Compound & Symmetry & Case & Theory & Remark & Result \\
\hline
KCr5S8 & C2/m & neutral K vacancy, K-rich & ML-DFT (r2SCAN) & - & formation enthalpy 2.99 eV \\
trigonal GeMoSe$_2$S$_2$ & P3m1, No. 156 & - & ML-r²SCAN+rVV10 & - & hole mass 1.01 m0 \\
orthorhombic ordered Mg$_{0.5}$Hg$_{0.5}$O & Pna2$_1$, No. 33 & - & ML-r²SCAN+rVV10 & - & m$_e$* 0.29 m0 \\
rhombohedral As & R$\bar{3}$m, No. 166 & isolated Pt solute atom & ML-r²SCAN+rVV10 & - & enthalpy of solution from the pure element 0.01 eV \\
orthorhombic Lu$_2$SrO$_4$ & Pnma, No. 62 & La-for-Sr substitution, at the chemical potential limit most favorable to the defect & ML-r²SCAN with HSE06 band edges & further charges may be stable & E$_{form}$ (E$_F$ at midgap) -1.37 eV \\
monoclinic TmLaS$_3$ & P2$_1$/m, No. 11 & - & ML-DD-r²SCANH with spin-orbit coupling & 4f levels left out & predicted E$_{gap}$ 1.78 eV \\
tetragonal Ga$_4$TaSr$_6$O$_5$ & I4mm, No. 107 & - & ML-DFT (r2SCAN) & - & heat of formation -1.95 eV atom⁻¹ \\
cubic SnAuHf$_6$ & Pm$\bar{3}$, No. 200 & - & ML-DFT (r2SCAN) & - & free-carrier plasma frequency 2.99 eV \\
orthorhombic Pd$_3$Rb$_2$Se$_4$ & Fddd, No. 70 & H interstitial defect & ML-r²SCAN+rVV10 with HSE06 band edges & further charges may be stable & donor level (0/+) above E$_v$ 0.90 eV \\
tetragonal CrPd$_5$Mn$_2$B & P4mm, No. 99 & - & ML-r²SCAN, quasi-harmonic to first order & - & mean linear thermal expansion coefficient at 300 K from r2SCAN 12.1 10⁻⁶/K \\
a-Hf$_{0.36}$Al$_{0.23}$Ca$_{0.23}$La$_{0.18}$O$_{1.57}$ & - & - & ML-r²SCAN+rVV10 & a learned potential made the glass & elastic modulus 106 GPa \\
Cu3Au(111) on Si-ended La2SiO5(010) (X1 oxyorthosilicate structure) & - & - & ML-r²SCAN+rVV10 with HSE06 band edges & - & electron Schottky barrier 2.47 eV \\